formula	symmetry	functional	result
Be₂GdC₂	P4/mbm	ML-r2SCAN, quasi-harmonic to first order	direction-averaged linear expansion coefficient α_L(300 K) computed with the r2SCAN functional 7 10⁻⁶/K
Sn9Ge4O3	P321	ML-DFT-r2SCAN	mean linear CTE at 300 K 8 10⁻⁶/K
GaIn₃Al₄S₁₂	P4₂/mbc	ML-r2SCAN+rVV10, quasi-harmonic to first order	direction-averaged linear expansion coefficient α_L(300 K) computed with the r2SCAN functional 7 10⁻⁶/K
CdTi₃C₂	C2/m	ML-DFT-r2SCAN	mean linear CTE at 300 K 7 10⁻⁶/K
LuDyO₂S	P3m1	ML-r2SCAN, quasi-harmonic to first order	direction-averaged linear expansion coefficient α_L(300 K) computed with the r2SCAN functional 8 10⁻⁶/K
GeN₃	P-4m2	ML-DFT-r2SCAN	mean linear CTE at 300 K 15 10⁻⁶/K
MnS	Fm-3m	ML-DFT-r2SCAN	mean linear CTE at 300 K 15 10⁻⁶/K
Al7BN8	Cm	ML-DFT-r2SCAN	mean linear CTE at 300 K 4 10⁻⁶/K